Machine-learning estimates, not calculations

Task: estimate the surrogate r2SCAN+rVV10 result for rutile RuO<sub>2</sub> (101) on a fluorite-type HgF<sub>2</sub> (100) substrate (remark: this method failed a lab check: work of separation).
Answer: work of separation per unit area 1.82 J/m^2

Q: What does surrogate r2SCAN+rVV10 give for monoclinic TiS<sub>3</sub> (001) on a scheelite CaWO<sub>4</sub> (001) substrate?
A: The work of separation per unit area is 0.25 J/m^2.

Task: estimate the surrogate r2SCAN+rVV10 result for F-43m ThNiSn(110) on P42/mnm SnO2(100).
Answer: work of separation per unit area 2.47 J/m^2

Task: estimate the surrogate r2SCAN+rVV10 result for the Zr (0001)/Re-terminated rhenium diboride-type ReB<sub>2</sub> (0001) interface (remark: this method has passed no lab check, and failed one on pairs that react).
Answer: interface separation energy 4.84 J/m^2

Task: estimate the surrogate r2SCAN+rVV10 result for F-43m NiMnSb(111) on R-3m Ti5Al2C3(0001).
Answer: work of separation per unit area 3.41 J/m^2

Task: estimate the surrogate r2SCAN+rVV10 result for cubic Ti<sub>2</sub>C (100) on a delafossite CuCrO<sub>2</sub> (1-102) substrate (remark: this method failed a lab check: work of separation).
Answer: work of separation per unit area 2.63 J/m^2

Q: What does surrogate r2SCAN+rVV10 give for cubic Cu<sub>3</sub>Au (110) on a monoclinic MoO<sub>2</sub> (10-1) substrate?
A: The work of separation per unit area is 1.26 J/m^2.

Q: What does surrogate r2SCAN+rVV10 give for CrB-type TaB (010) on a tetragonal WSi<sub>2</sub> (101) substrate?
A: The work of separation per unit area is 4.57 J/m^2.